Estimated by a model fitted to DFT

{"compound": "diamond cubic Si", "space_group": "Fd-3m", "system": "Pt on Si's site next to interstitial Cr", "method": "ML-HSE06 hybrid DFT", "binding energy (positive if they attract) (Pt_Si(-1) + Cr_i(+1) → Pt_Si–Cr_i(0)) [eV]": 1.33}
{"compound": "α-Al2O3", "space_group": "R-3c", "system": "As at the Al position adjacent to Si at the O position", "method": "ML-HSE06 hybrid DFT", "binding energy (positive if they attract) (between neutral defects) [eV]": 3.32}
{"compound": "HfO2", "space_group": "Pca21", "system": "Mg on Hf's site next to Nb on Hf's site", "method": "ML-HSE06 hybrid DFT", "binding energy (positive if they attract) (Mg_Hf(-2) + Nb_Hf(+1) → Mg_Hf–Nb_Hf(-1)) [eV]": 0.54}
{"compound": "beta-Ga2O3", "space_group": "C2/m", "system": "As on O's site next to O on Ga's site", "method": "ML-predicted HSE06 hybrid DFT", "binding energy (positive if they attract) (As_O(+1) + O_Ga(+1) → As_O–O_Ga(+2)) [eV]": 3.46}
{"compound": "low quartz (O2Si)", "system": "Hf at the Si position adjacent to Li at the Si position", "method": "ML-predicted HSE06 hybrid DFT", "binding energy (positive if they attract) (between neutral defects) [eV]": 1.72}
{"compound": "wurtzite AlN", "system": "Li at the Al position adjacent to the Be interstitial", "method": "ML-HSE06 hybrid DFT", "binding energy (positive if they attract) (Li_Al(-2) + Be_i(0) → Li_Al–Be_i(-2)) [eV]": 0.63}
{"compound": "h-BN", "space_group": "P63/mmc", "system": "Mo on B's site next to Re on B's site", "method": "ML-HSE06 hybrid DFT", "binding energy (positive if they attract) (Mo_B(0) + Re_B(0) → Mo_B–Re_B(0)) [eV]": 1.62}
{"compound": "wurtzite GaN", "system": "Li at the Ga position adjacent to the Cr interstitial", "method": "surrogate HSE06 hybrid DFT", "binding energy (positive if they attract) (Li_Ga(-2) + Cr_i(+1) → Li_Ga–Cr_i(-1)) [eV]": 2.11}
{"compound": "cubic diamond (C)", "system": "Ni interstitial adjacent to the Ni interstitial", "method": "ML-HSE06 hybrid DFT", "binding energy (positive if they attract) (between neutral defects) [eV]": 1.03}
{"compound": "ordered Hf0.5Zr0.5O2", "space_group": "Pc", "system": "P at the Zr position adjacent to a Zr monovacancy, compositionally ordered alloy", "method": "ML-HSE06 hybrid DFT", "binding energy (positive if they attract) (Fermi level at the conduction band's bottom) [eV]": -0.89}
{"compound": "baddeleyite (O2Zr)", "system": "Cd at the Zr position adjacent to Cl at the O position", "method": "surrogate HSE06 hybrid DFT", "binding energy (positive if they attract) (Cd_Zr(+1) + Cl_O(+3) → Cd_Zr–Cl_O(+4)) [eV]": 1.27}
{"compound": "ZB AsGa", "system": "As antisite on the Ga site adjacent to Sr at the Ga position", "method": "estimated HSE06 hybrid DFT", "binding energy (positive if they attract) (Fermi level at the conduction band's bottom) [eV]": 0.28}
{"compound": "wurtzite OZn", "space_group": "P6_3mc", "system": "F interstitial adjacent to the N interstitial", "method": "estimated HSE06 hybrid DFT", "binding energy (positive if they attract) (F_i(-1) + N_i(-1) → F_i–N_i(-2)) [eV]": 0.02}
{"compound": "4H-CSi", "space_group": "P6_3mc", "system": "Bi at the C position adjacent to Ti at the Si position", "method": "estimated HSE06 hybrid DFT", "binding energy (positive if they attract) (Bi_C(-1) + Ti_Si(0) → Bi_C–Ti_Si(-1)) [eV]": 0.95}